This document contains no calculations or measurements, only machine-learned estimates of what each named method would give. Some random noise has been added.

System: silicon containing the cobalt interstitial attached to a cluster of four In substituted next to a vacancy; functional: estimated HSE06; incremental binding energy (separate cluster and interstitial minus the combined complex, all neutral): 1.7 eV.
In estimated r²SCAN, the relaxed adhesion energy (work per area to split the interface, minimized over which surface keeps the impurity) associated with Rh(111)/LiF(110) (rock salt structure) with silicon at 3.8 atoms per nm² between film and substrate (remark: not checked against measurements) is 0.5 J m⁻².
Based on estimated HSE06, the E_bind (neutral defects, energy cost of separating the pair) for Sc on the In site neighboring Si on the As site (Sc_In–Si_As) in CuAu-I ordered InGaAs2 (an ordered alloy) is estimated at -0.2 eV.
Estimated HSE06 binding energy for neutral pair from neutral constituents (isolated defects minus complex) for the sodium-nitrogen pair (NaGe–NSi) in zinc-blende Si0.5Ge0.5 (ordered alloy): about 3.2 eV.
The estimated HSE06 value of the E_bind (positive means attraction) for neutral pair from neutral constituents for the Al-N pair (Al(i)–N(i)) in GaSb (gallium antimonide) is about 2.96 eV.
In this work, the pairing energy (energy cost of separating the pair) for neutral defects for Ag on Zn's site next to interstitial O in ZnTe (F-43m) at the estimated HSE06 level is 0.6 eV.
